Rough figures, taken from calculations and perturbed at random

When As migration by the interstitial mechanism in SrTiO3 (I4/mcm) (tetragonal, charge +5) is calculated with approximate DFT-r2SCAN, the barrier to long-range migration in three dimensions is 1.44 eV.
We ran approximate DFT-r2SCAN on Zr migration by the vacancy mechanism in Ga2O3 (C2/m) (β-phase, on Ga's site, paired with a vacancy of Ga, charge -2) (remark: r2SCAN's barrier changed by -0.36 eV from the smaller supercell to the larger, so it may not be converged in the cell's size) and found that its migration barrier along [0 1 0] is 1.87 eV.
We ran approximate DFT-HSE06 on interstitial Mo diffusion in zinc-blende BN (q = +2) and found that its barrier to long-range migration in three dimensions is 2.02 eV.
We ran approximate DFT-r2SCAN on interstitial H diffusion in Rh and found that its barrier to long-range migration in three dimensions is 0.42 eV.
We ran approximate DFT-HSE06 on vacancy-assisted diffusion of substitutional Ge on Ga sites in Ga1 N1 (q = -2) and found that its migration energy for two-dimensional diffusion in the (0 0 1) plane is 2.2 eV.
We ran approximate DFT-r2SCAN on interstitial Sn diffusion in Al1 N1 (q = 0) (remark: r2SCAN's barrier changed by +0.33 eV from the smaller supercell to the larger, so it may not be converged in the cell's size) and found that its migration energy for two-dimensional diffusion in the (0 0 1) plane is 1.43 eV.
We ran approximate DFT-r2SCAN on vacancy-assisted diffusion of substitutional N on O sites in bixbyite Sc2O3 (q = -1) and found that its barrier to long-range migration in three dimensions is 2.94 eV.
When interstitial Mo diffusion in bixbyite In2O3 (q = +3, unpaired electrons: 3) is calculated with approximate DFT-HSE06 (remark: At the lowest form or the saddle a carrier is only weakly bound, and spreads over much of the supercell), the barrier to long-range migration in three dimensions is 2.19 eV.
When Sn migration by the vacancy mechanism in Nb (Im-3m) (bcc, on Nb's site, paired with a vacancy of Nb) is calculated with approximate DFT-r2SCAN, the barrier to long-range migration in three dimensions is 0.6 eV.
When vacancy-assisted diffusion of substitutional Al on Ge sites in rutile GeO2 (q = -5) is calculated with approximate DFT-r2SCAN (remark: The guest and the vacancy have formal charges of one sign, so they may repel, and be kept together only by the definition), the migration barrier along [1 -1 0] is 2.33 eV.
We ran approximate DFT-r2SCAN on interstitial Br diffusion in β-Si3N4 (q = -1) and found that its migration barrier along [0 0 1] is 0.01 eV.
When Nb migration by the vacancy mechanism in Ta (Im-3m) (bcc, on Ta's site, paired with a vacancy of Ta) is calculated with approximate DFT-r2SCAN, the barrier to long-range migration in three dimensions is 0.64 eV.